# Output of a DFT surrogate for possibly hypothetical materials

ML-r²SCAN run on Mn2Co12P7 (P21/m) finished: ε″(633 nm) = 23.9
ML-r²SCAN run on LaSc3Ga4 (Pmma, #51) finished: ε″(633 nm) = 25.3
ML-r²SCAN run on CuIn4 (Cmmm) finished: ε″(633 nm) = 19.9
ML-r²SCAN run on SrCaCu4In2 (R-3m) finished: ε″(633 nm) = 7.3
ML-r²SCAN run on Nb4PtB2S (P-6m2, #187) finished: ε″(633 nm) = 20.4
ML-r²SCAN run on Y3Ta3Sb2 (P-6, #174) finished: ε″(633 nm) = 18.8
ML-r²SCAN run on Sc2PtAl2Si (Fmmm, #69) finished: ε″(633 nm) = 20.1
ML-r²SCAN run on Y2CaAl (Pmm2, #25) finished: ε″(633 nm) = 16.2
ML-r²SCAN run on Y5Sn4Ir12Pt3 (P4/nbm) finished: ε″(633 nm) = 23.2
ML-r²SCAN run on Fr3Pb4F12 (Im-3m, #229) finished: ε″(633 nm) = 0.1
ML-r²SCAN run on Sr3Ga6Pd5Au25 (Pmna) finished: ε″(633 nm) = 14.5
ML-r²SCAN run on Co2NiRh (I4/mmm) finished: ε″(633 nm) = 28.6
ML-r²SCAN run on Al4SnSe3 (I4/mmm, #139) finished: ε″(633 nm) = 11.1
ML-r²SCAN run on Hf12AlGa2Sn3N6 (I-42m, #121) finished: ε″(633 nm) = 19.0
ML-r²SCAN run on Zr3GeAs2 (Pm-3n) finished: ε″(633 nm) = 14.4
ML-r2SCAN+rVV10 run on MgMnCu3Sb12Rh3 (P-4m2, #115) finished: ε″(633 nm) = 27.2
ML-r²SCAN run on RhPdAuSc (Pmmm, #47) finished: ε″(633 nm) = 30.9
ML-r²SCAN run on TaTc2Mo6 (P-1, #2) finished: ε″(633 nm) = 33.3
ML-r²SCAN run on Sr4UN4 (C2/m, #12) finished: ε″(633 nm) = 3.1
ML-r²SCAN run on MgSc2Nb2Rh5 (P1, #1) finished: ε″(633 nm) = 18.7
ML-r²SCAN run on LaAg4Al2 (I4/mmm, #139) finished: ε″(633 nm) = 23.0
ML-r²SCAN run on RbLaMg4In8 (I4/mmm, #139) finished: ε″(633 nm) = 26.7
ML-r²SCAN run on BaNbS3 (Pm-3m, #221) finished: ε″(633 nm) = 3.1
ML-r²SCAN run on LaPd7Cu5 (Imm2, #44) finished: ε″(633 nm) = 19.9
ML-r2SCAN+rVV10 run on SrSc2Ge2Sb2N (Pmn21) finished: ε″(633 nm) = 13.7
ML-r²SCAN run on SrPt2GaSi (P4/nmm) finished: ε″(633 nm) = 12.4
ML-r²SCAN run on LaNbAl (Cm, #8) finished: ε″(633 nm) = 24.5
ML-r²SCAN run on Y4Ti2O (I4/mmm) finished: ε″(633 nm) = 16.6
ML-r2SCAN+rVV10 run on YSc (R-3m) finished: ε″(633 nm) = 17.9
ML-r²SCAN run on Sc2In2Sn (C2, #5) finished: ε″(633 nm) = 22.2
ML-r²SCAN run on EuAl3Co7Pt (P4/mmm, #123) finished: ε″(633 nm) = 20.1
ML-r²SCAN run on Ca2Pd4InTl3 (Imm2) finished: ε″(633 nm) = 12.1